ML estimates for materials that may not exist

## Cu2CdSnS4(103) [I-42m] on a Ge(100) [Fd-3m] substrate
ML-r2SCAN+rVV10 with HSE06 band edges results
valence offset (film less substrate): -0.78 eV

## Pd(001)–ZrSiO4(101) interface
ML-r2SCAN+rVV10 with HSE06 band edges results
electron barrier: 3.60 eV

## iron mononitride (space group Pm-3m)
ML-DFT (r2SCAN) results
mean linear thermal expansion at 300 K: 7.2 ppm/K

## CoGa3 on SiGe(001)
ML-r2SCAN with HSE06 band edges results
remark: this method failed a lab check
electron barrier: 0.67 eV

## GaAs0.25P0.75/AlAs on GaAs(001)
ML-HSE06 + SOC results
remark: this method failed a lab check
electron barrier from the first layer into the second: -0.05 eV

## ZnCr2O7 (space group P21)
ML-DFT (r2SCAN) results
electron effective mass: 8.3 m_e

## crystalline Ti3HfC4 on an Al2O3 substrate, interfacial oxygen 7 nm⁻²
ML-DFT (r2SCAN) results
remark: a learned potential made the glass; this method failed a lab check
effective work function: 4.21 eV

## amorphous As60Al40 oxynitride with 32% N
an ML model of a learned potential results
density: 3.78 g/cm³

## SbSBr (space group Pnma)
ML-hybrid DFT (HSE06) results
estimated band gap: 2.34 eV

## a-Ta2O5-Al2O3-TiO2 (33.3 mol% Ta2O5 and 25.4 mol% Al2O3, balance TiO2)
ML-DFT (r2SCAN) results
remark: a learned potential made the glass
formation energy: -2.96 eV/atom

## amorphous SiO2/HfO2 with a mixed-oxide dipole layer (50% Al, 50% Mo)
ML-DFT (r2SCAN) results
remark: a learned potential made the glass; this method failed a lab check; the HfO2 is largely crystalline
threshold shift: 0.028 V

## Ce(NH3)2C2O4 (space group P-421m)
ML-r2SCAN+U+rVV10 and HSE06 results
electronic permittivity: 3.11